amorphous Al85Mg12Pd3 by ML-DFT-r2SCAN (remark: a learned potential made the glass) => formation energy -0.01 eV/atom
Sr3Ni2Cu2As4 (P-3m1) by ML-DFT-r2SCAN => bulk modulus 73 GPa
EuMo$_{2}$ (No. 74) by ML-DFT-r2SCAN => plasma frequency 3.53 eV
RbMgMoF$_{6}$ (No. 74) by ML-DFT-HSE06 => estimated band gap 3.95 eV
InBeSi (No. 147) by ML-DFT-r2SCAN => estimated band gap 0.00 eV
Cs2ScSiAgSeF14 (P-1) by ML-r²SCAN+rVV10 => estimated band gap 3.72 eV
Re (0001) contact to single-layer SnO by ML-r²SCAN+rVV10 => unrelaxed work of separation 1.65 J/m²
interface of CdO with Zn$_{0.75}$Mg$_{0.25}$O, pseudomorphic on ZnO(0001) by ML-HSE06 with spin–orbit coupling (remark: this method failed a lab check) => electron barrier from the first layer into the second 1.51 eV
PrHgB5O10 (Ibam) by ML-DFT-r2SCAN (remark: without LO-TO splitting) => highest zone-center phonon 1459 cm⁻¹
Tb$_{6}$ThSe$_{8}$ (No. 65) by ML-DFT-r2SCAN (remark: 4f levels left out) => estimated band gap 0.00 eV
PrOI (001) on top of Cu (110), fit 4 by ML-r²SCAN+rVV10 (remark: this method failed a lab check) => work of separation 0.59 J/m²
Cs$_{2}$ZnSn (No. 152) by ML-r²SCAN+rVV10 => mean lattice thermal conductivity with one isotope of each element at 300 K by the Boltzmann equation in r2SCAN 0.47 W/(m K)
BGdOs$_{2}$Ti$_{2}$O$_{2}$ (No. 99) by ML-DFT-HSE06 => estimated band gap 0.00 eV
Al4Au3Ge (Pmm2) by ML-DFT-r2SCAN => formation energy -0.29 eV per atom
Ta$_{14}$Ti$_{7}$PtN$_{2}$O$_{56}$ (No. 2) by ML-DFT-r2SCAN => bulk modulus 139 GPa
NaFe$_{2}$Mo$_{3}$O$_{12}$ (No. 2) by ML-r²SCAN+U and PBEsol+U => electronic permittivity 4.53
Na$_{2}$Cu$_{6}$Ti$_{3}$ZrO$_{12}$ (No. 2) by ML-r²SCAN+U => estimated band gap 1.81 eV
Mg$_{2}$GeSi (No. 194), neutral Mg vacancy (VMg), Mg-rich by ML-DFT-r2SCAN => formation energy 0.84 eV
BiErO$_{3}$ (No. 62) by ML-DFT-r2SCAN => mean linear thermal expansion at 300 K 6.3 ppm/K
Y$_{4}$TeS$_{2}$ (10$\bar{1}$4) surface (No. 166) by ML-r²SCAN+rVV10 => work function 2.87 eV
bilayer LiAlP2S6 by ML-r²SCAN+rVV10 (remark: this method failed a lab check) => work of separation 0.230 J/m²
AgCu2AsSe4 (I-42m), (102) surface by ML-DFT-r2SCAN => work function 5.54 eV
amorphous BaO–ZrO$_{2}$ (50 mol% BaO, 50 mol% ZrO$_{2}$) by ML-r²SCAN with HSE06's shift (remark: a learned potential made the glass; this method failed a lab check) => estimated Tauc gap 5.09 eV
amorphous ZrO$_{2}$–SiO$_{2}$–Y$_{2}$O$_{3}$–La$_{2}$O$_{3}$ (59.8 mol% ZrO$_{2}$, 31.5 mol% SiO$_{2}$, 4.9 mol% Y$_{2}$O$_{3}$, 3.8 mol% La$_{2}$O$_{3}$) by ML-DFT-r2SCAN (remark: a learned potential made the glass) => static dielectric constant 16.3
BAs (111)B with an YZn (111) overlayer, fit 2 by ML-r²SCAN+rVV10 with HSE06 band edges (remark: this method failed a lab check) => electron barrier 1.17 eV
LaYMo$_{2}$C$_{3}$ (No. 8), Mo–Y antisite pair, charge: 0 by ML-DFT-r2SCAN => energy to exchange two nearby atoms 3.52 eV
Pd (100) on top of tetragonal BaTiO$_{3}$ (100), fit 2 by ML-r²SCAN+rVV10 (remark: this method failed a lab check) => work of separation 1.69 J/m²
amorphous Si$_{0.74}$Ta$_{0.16}$Y$_{0.1}$O$_{1.24}$N$_{0.53}$ by ML-DFT-r2SCAN (remark: a learned potential made the glass) => formation energy -2.35 eV/atom
amorphous Fe81B13Zr6 by ML-DFT-r2SCAN (remark: a learned potential made the glass) => density 7.40 g/cm³
Hf$_{2}$Ni/AlGaN$_{2}$ (000$\bar{1}$) by ML-r²SCAN with HSE06 band edges (remark: this method failed a lab check) => electron barrier 1.35 eV
MoO$_{2}$ (100) (tugarinovite structure) with a Ni (111) overlayer by ML-r²SCAN+rVV10 (remark: this method failed a lab check) => work of separation 1.95 J/m²
MgIr$_{2}$Ge$_{2}$ (No. 129) by ML-DFT-r2SCAN => plasma frequency 4.16 eV